Machine-learning estimates, not calculations

[estimated r2SCAN+rVV10] I4/mcm Zr2Si(001)/Fm-3m TmN(100) (remark: this method failed a lab check: work of separation): work of separation = 2.99 J/m²
[estimated r2SCAN+rVV10] Pnma Pt2Ge3(100)/Fm-3m LaBi(100): work of separation = 1.6 J/m²
[estimated r2SCAN+rVV10] P63/mmc WB2(0001) on Fm-3m Ag(111): work of separation = 3.4 J/m²
[estimated r2SCAN+rVV10] Fm-3m VN(100)/4H SiC(11-20) (remark: this method failed a lab check: work of separation): work of separation = 2.03 J/m²
[estimated r2SCAN+rVV10] P4/mcc NbTe4(100)/I4/mmm WSi2(001): work of separation = 0.93 J/m²
[estimated r2SCAN+rVV10] Pm-3m ScPt(111)/Ibam SiS2(100) (remark: this method failed a lab check: work of separation): work of separation = 0.56 J/m²
[estimated r2SCAN+rVV10] Pbca ZnAs(100)/F-43m BN(110): work of separation = 0.48 J/m²
[estimated r2SCAN+rVV10] P21/c LaTaO4(100) on Cmc21 Bi2SiO5(110): work of separation = 1.63 J/m²
[estimated r2SCAN+rVV10] I4/mcm Ta2B(001)/C2/m Ni3Sn4(001): work of separation = 3.73 J/m²
[estimated r2SCAN+rVV10] F-43m NiMnSb(110) on Pnnm FeAs2(101) (remark: this method failed a lab check: work of separation): work of separation = 2.14 J/m²
[estimated r2SCAN+rVV10] Pnma FeB(001)/P63/mmc Ho(10-10): work of separation = 3.55 J/m²
[estimated r2SCAN+rVV10] Fm-3m NiSi2(111)/Pmn21 Ag3PS4(010) (remark: this method failed a lab check: work of separation): work of separation = 1.17 J/m²
[estimated r2SCAN+rVV10] Fm-3m HgPo(110)/Pnnm CaBr2(110) (remark: this method failed a lab check: work of separation): work of separation = 0.38 J/m²
[estimated r2SCAN+rVV10] Fm-3m Ag(111) on Pm-3m KZnF3(110) (remark: this method failed a lab check: work of separation): work of separation = 0.48 J/m²
[estimated r2SCAN+rVV10] P21/c MoO2(010)/Fm-3m Pt(100): work of separation = 1.82 J/m²
[estimated r2SCAN+rVV10] Pnma Cr3C2(001)/Fm-3m ScAs(100): work of separation = 2.89 J/m²